Approximate values: calculated results with some random noise added.

Going by approximate hybrid DFT (HSE06), the E_m in the (0 0 1) plane for As migration by the interstitial mechanism in MoS2 (P63/mmc, bulk 2H, charge 0, unpaired electrons: 1) (remark: r2SCAN's barrier changed by -0.16 eV from the smaller supercell to the larger, so it may not be converged in the cell's size; By r2SCAN's final energies the form with 3 unpaired electrons is 0.04 eV lower, but its own barrier failed a test) should be about 0.30 eV.
Here the migration barrier E_m in the [0 1 0] direction for Mo(i) migration in θ-aluminum oxide (charge state +2, unpaired electrons: 2) is given by approximate DFT (r2SCAN) as about 0.36 eV.
According to approximate DFT (r2SCAN), the 3D migration energy barrier E_m for La migration by the interstitial mechanism in SiGe (F-43m, ordered zinc-blende, charge +3) (remark: In r2SCAN, at the highest saddle, a mostly empty level lies below the host's valence edge, so the defect may not quite hold this charge there; At the highest saddle the closed shell isn't the lowest electronic state) equals about 0.79 eV.
Density functional theory with approximate hybrid DFT (HSE06) puts the 3D migration energy barrier E_m for migration of the Bi(Si)–Vac(Si) pair in 3C-silicon carbide (charge state 0, unpaired electrons: 1) (remark: The lowest form's or the saddle's largest moves, in the smaller cell and then in HSE06, add up to over 0.8 Å, so HSE06's value is less sure) at 5.87 eV.
